Estimates, from a fitted model

Working with ZrSb? Remember its ML-estimated enthalpy of formation is -0.9 eV/atom. Working with Tl₄Ni? Remember its ML-estimated linear thermal expansion coefficient is 29.8 10⁻⁶/K. Working with CaSn3Rh? Remember its ML-estimated Debye temperature is 190 K. Working with cubic Tl₁₃Ga₂₁Cu₅.₉₇Pt₀.₀₃ (Im3̄, No. 204)? Remember its ML-estimated lattice constant a is 11.7 Angstrom.